Machine-learning estimates, not calculations

* 3C-SiC (space group F-43m), Lu on C's site next to Sc on Si's site: ML-estimated HSE06 (remark: shallow levels aren't counted) depth of the +3/+2 level below the CBM 2.13 eV
* hexagonal BN, Mn_B substitutional defect as a nearest neighbour of the C-on-N substitution: ML-estimated HSE06 (remark: shallow levels aren't counted) distance of the +1/0 level below the conduction band 3.39 eV
* α-quartz SiO2, Sc-on-Si substitution with the H_i defect as its nearest neighbour: ML-predicted HSE06 (remark: shallow levels aren't counted) transition level below conduction band (0/-2) 1.43 eV